* NdGa2(10-12)/gallium phosphide (100) Schottky contact, fit 2: ML-r2SCAN+rVV10 with HSE06 band edges (remark: this method failed a lab check; 4f levels left out) electron injection barrier 1.33 eV
* vanadium diboride (10-11)/silver indium sulfide (101) Schottky contact: ML-r2SCAN+rVV10 with HSE06 band edges (remark: this method failed a lab check) electron injection barrier 0.08 eV
* titanium nitride (100)/Ag2ZnSiS4(010) Schottky contact: ML-r2SCAN+rVV10 with HSE06 band edges (remark: this method failed a lab check) electron injection barrier 0.66 eV
* Fm-3m NdSe(100) on Pnnm RuAs2(010): ML-r2SCAN+rVV10 with HSE06 band edges (remark: this method failed a lab check; 4f levels left out) electron injection barrier 0.08 eV
* Cmcm TiSi2(010) on Pnma MoO3(100): ML-r2SCAN+rVV10 with HSE06 band edges (remark: this method failed a lab check) electron injection barrier 0.20 eV
* monoclinic molybdenum dioxide (10-1)/BaMg2Sb2(10-11) Schottky contact, fit 2: ML-r2SCAN+rVV10 with HSE06 band edges (remark: this method failed a lab check) electron injection barrier 1.29 eV
* P4/mmm TiAlN2(001) [rock salt (100)] on Pm-3m SrMnO3(100): ML-r2SCAN+rVV10 with HSE06 band edges (remark: this method failed a lab check) electron injection barrier 0.09 eV
* LuMg(110)/yttrium oxyfluoride (0001) Schottky contact: ML-r2SCAN+rVV10 with HSE06 band edges (remark: this method failed a lab check) electron injection barrier 1.40 eV
* Pt2B(10-10)/cadmium telluride (110) Schottky contact: ML-r2SCAN+rVV10 with HSE06 band edges (remark: this method failed a lab check) electron injection barrier 0.35 eV
* Pnma PtSi(101) on I4mm Pb2ZrTiO6(110) [perovskite (100)]: ML-r2SCAN+rVV10 with HSE06 band edges (remark: this method failed a lab check) electron injection barrier 1.00 eV
* platinum manganese (001)/Nb2Se9(010) Schottky contact: ML-r2SCAN+rVV10 with HSE06 band edges (remark: this method failed a lab check) electron injection barrier 0.79 eV
* Fm-3m Cu(111) on Fd-3m La2Sn2O7(100): ML-r2SCAN+rVV10 with HSE06 band edges (remark: this method failed a lab check) electron injection barrier 1.72 eV